| compound | space group | method | states at Fermi level [per eV per atom] |
|---|---|---|---|
| Pd₅C₃Sb | C2 | ML-r2SCAN | 0.346 |